Calculated results with some random noise added

1. α-quartz SiO2 [P3221], Al on Si's site next to F on O's site: approximate HSE binding energy (positive if they attract) (Fermi level at the conduction band's bottom) -1.29 eV
2. 4H-silicon carbide, gallium replacing silicon neighboring gallium replacing silicon: approximate HSE binding energy (positive if they attract) (Ga_Si(0) + Ga_Si(0) → Ga_Si–Ga_Si(0)) 0.47 eV
3. polar orthorhombic hafnium oxide [No. 29], yttrium replacing hafnium neighboring fluorine replacing oxygen: approximate HSE binding energy (positive if they attract) (F_O(+1) + Y_Hf(-1) → F_O–Y_Hf(0)) 0.2 eV
4. zinc-blende GaAs [F-43m], C on As's site next to interstitial Li: approximate HSE binding energy (positive if they attract) (Fermi level at mid-gap) 0.38 eV
5. α-alumina, hafnium replacing aluminum neighboring fluorine replacing oxygen: approximate HSE binding energy (positive if they attract) (between neutral defects) 2.3 eV
6. aluminum nitride, lithium replacing aluminum neighboring beryllium replacing aluminum: approximate HSE binding energy (positive if they attract) (Be_Al(-1) + Li_Al(-2) → Be_Al–Li_Al(-3)) -0.95 eV
7. gallium nitride, manganese replacing gallium neighboring germanium replacing gallium: approximate HSE binding energy (positive if they attract) (Ge_Ga(+1) + Mn_Ga(-1) → Ge_Ga–Mn_Ga(0)) 0.77 eV
8. monoclinic ZrO2 [P21/c], Al on Zr's site next to Al on Zr's site: approximate HSE binding energy (positive if they attract) (between neutral defects) 1.79 eV
9. silicon, interstitial nitrogen atom neighboring a substitutional germanium dopant: approximate HSE binding energy (positive if they attract) (Ge_Si(0) + N_i(0) → Ge_Si–N_i(0)) -0.08 eV
10. zinc oxide, silicon replacing zinc neighboring chlorine replacing oxygen: approximate HSE binding energy (positive if they attract) (between neutral defects) -1.53 eV
11. 2H-molybdenum disulfide, titanium replacing molybdenum neighboring oxygen replacing sulfur: approximate HSE binding energy (positive if they attract) (O_S(0) + Ti_Mo(-2) → O_S–Ti_Mo(-2)) 0.81 eV
12. β-gallium oxide, chlorine replacing oxygen neighboring beryllium replacing gallium: approximate HSE binding energy (positive if they attract) (between neutral defects) 4.57 eV
13. ordered Hf₀.₅Zr₀.₅O₂ [No. 7], interstitial hydrogen atom neighboring silicon replacing hafnium, ordered alloy phase: approximate HSE binding energy (positive if they attract) (Si_Hf(0) + H_i(+1) → Si_Hf–H_i(+1)) 0.51 eV
14. C-type yttrium oxide, oxygen interstitial neighboring an interstitial hydrogen atom: approximate HSE binding energy (positive if they attract) (H_i(+1) + O_i(-2) → H_i–O_i(-1)) 0.67 eV
15. h-BN [P63/mmc], Mg on B's site next to a vacancy of N: approximate HSE binding energy (positive if they attract) (Fermi level at the conduction band's bottom) 2.16 eV
16. germanium, substitutional antimony dopant neighboring a substitutional arsenic dopant: approximate HSE binding energy (positive if they attract) (Fermi level at the valence band's top) -0.79 eV
17. bixbyite In2O3 [Ia-3], Mg on In's site next to Mo on In's site: approximate HSE binding energy (positive if they attract) (Mg_In(-1) + Mo_In(+3) → Mg_In–Mo_In(+2)) 0.82 eV
18. zinc selenide, selenium monovacancy neighboring indium replacing zinc: approximate HSE binding energy (positive if they attract) (between neutral defects) 1.59 eV
19. cuprite (cuprous oxide), interstitial hydrogen atom neighboring sodium replacing copper: approximate HSE binding energy (positive if they attract) (between neutral defects) -0.11 eV
20. cubic diamond (carbon), substitutional boron dopant neighboring a substitutional arsenic dopant: approximate HSE binding energy (positive if they attract) (As_C(+1) + B_C(-1) → As_C–B_C(0)) 0.79 eV
21. 2H-tungsten diselenide, tungsten monovacancy neighboring rhenium replacing tungsten: approximate HSE (remark: the donor level of Re_W is probably too deep) binding energy (positive if they attract) (Re_W(+1) + v_W(-2) → Re_W–v_W(-1)) 1.07 eV
22. InGaZnO4 [P2/m], Zn on Ga's site next to interstitial H, an ordered alloy: approximate HSE binding energy (positive if they attract) (Fermi level at the valence band's top) 0.15 eV